Values estimated by a neural network for materials that may not exist.

When monoclinic ZnIrRh2MnY (No. 8) is calculated with ML-r²SCAN, the formation energy from the elements is -0.55 eV/atom.

We ran ML-r²SCAN on tetragonal V4P5Al (No. 83) and found that its formation energy from the elements is -0.71 eV/atom.

We ran ML-r2SCAN+rVV10 on orthorhombic Pt3Ag8ZnDy4 (No. 71) and found that its formation energy from the elements is -0.52 eV/atom.

When monoclinic AlRbAs (No. 12) is calculated with ML-r²SCAN, the formation energy from the elements is -0.57 eV/atom.

We ran ML-r²SCAN on tetragonal SnMoNb14 (No. 123) and found that its formation energy from the elements is -0.04 eV/atom.

We ran ML-r²SCAN on monoclinic AlGa5Ti6 (No. 12) and found that its formation energy from the elements is -0.50 eV/atom.

When Ni2ZrSi (P63/mmc) is calculated with ML-r²SCAN, the formation energy from the elements is -0.76 eV/atom.

We ran ML-r2SCAN+rVV10 on monoclinic Tl4As3ScO8 (No. 5) and found that its formation energy from the elements is -1.57 eV/atom.